ML estimates for known or invented materials (not simulated directly):

crystal	space group	case	theory	remark	result
amorphous Ge17As43Te23Se17	-	-	an ML model of a learned potential	-	density ρ 4.77 g/cm³
Co₇₅C₁₀B₈P₇ glass	-	-	ML-r2SCAN meta-GGA	a learned potential made the glass; the modulus is about 15% above a fully relaxed glass's	E-modulus 171 GPa
ordered RbNaBa₀.₅Sr₀.₅O₂(11-23)	R-3m, no. 166	from the bulk band edges	ML-HSE06 hybrid DFT	-	E_vac − E_VBM 3.00 eV
Y2Co3Cu4	Fmmm	-	ML-r2SCAN meta-GGA	-	Drude plasma energy ħΩ_p 3.31 eV
Mn₂InSi	I4/mmm, no. 139	-	ML-r2SCAN meta-GGA	without LO-TO splitting	highest optical phonon frequency at Γ 291 cm-1
GeB₄S₄	I-4, no. 82	-	ML-TASK	-	predicted energy band gap 2.29 eV
BeOs/a-Al₂O₃	-	-	ML-r2SCAN meta-GGA	a learned potential made the glass	ideal work of separation with unrelaxed surfaces 2.63 J/m²
ordered Cs₀.₅K₀.₅CaSb	P4mm, no. 99	-	ML-r²SCAN and r²SCAN+rVV10	-	electronic dielectric constant 5.54
Pd₃Zn₅(1 1 3)	Fmmm, no. 69	-	ML-r2SCAN meta-GGA	-	workfunction 4.65 eV
interface between Ga(010) and zircon-structured HfSiO₄(100)	-	-	ML-r²SCAN+rVV10	this method failed a lab check	interfacial work of separation 0.75 J/m²
Y6Sn2SiTe3	C2/m	-	ML-r2SCAN meta-GGA	-	Drude plasma energy ħΩ_p 1.90 eV
Zn(10-10)–single-layer MoTe₂ interface	-	-	ML-r²SCAN+rVV10 with HSE06 band edges	this method failed a lab check	Schottky barrier height for electrons 0.61 eV
rhombohedral Bi₂Te₃(0001) with a tetragonal CaHBr(001) overlayer	-	-	ML-r²SCAN+rVV10 with HSE06 band edges	-	valence band lineup (film measured from the substrate) -1.94 eV
amorphous 71.8SiO₂-28.2Al₂O₃ (mol%)	-	-	ML-r2SCAN meta-GGA	a learned potential made the glass	ΔE_form -2.98 eV atom⁻¹
potassium manganese fluoride (KMnF₃)	Pm-3m, no. 221	-	ML-r²SCAN+rVV10	-	bulk modulus 76 GPa
ordered KAgSn₁.₅Ge₀.₅Se₂S₂	P2₁, no. 4	-	ML-r²SCAN+rVV10	-	hole eff. mass 1.69 m0
interface between Ga(010) and fluorite-structured CaF₂(111)	-	-	ML-r²SCAN+rVV10 with HSE06 band edges	-	Schottky barrier height for electrons 3.90 eV
amorphous Si₀.₆₉Al₀.₃₁O₁.₆₃₂N₀.₁₄₂	-	-	ML-r2SCAN meta-GGA	a learned potential made the glass	predicted energy gap including band tails 4.17 eV
SrMg₂Cl₆	P-31m, no. 162	diffusion of interstitial Mg, ion charge: 1, path: the easiest	ML-r²SCAN+rVV10 on a learned potential's paths	-	migration barrier 1.00 eV
Al₂S₂Se bilayer	-	-	ML-r²SCAN+rVV10	this method failed a lab check	work of adhesion 0.271 J/m²
HgMoS₄	C2/c, no. 15	T = 300 K	ML-r2SCAN meta-GGA	-	phonon thermal conductivity of the isotopically pure crystal 1.89 W/mK
Ba₂TeO	R-3m, no. 166	-	ML-r2SCAN meta-GGA	-	ε_elec from r2SCAN 5.06
Y₂LaCu₂Zn₂Ga₄	P2₁/c, no. 14	-	ML-r2SCAN meta-GGA	-	Drude plasma energy ħΩ_p 3.39 eV
orthorhombic AlGaN₂(010) [wurtzite (10-10)] with a cubic MgTe₂(100) overlayer	-	-	ML-r²SCAN+rVV10 with HSE06 band edges	-	valence band lineup (film measured from the substrate) 1.97 eV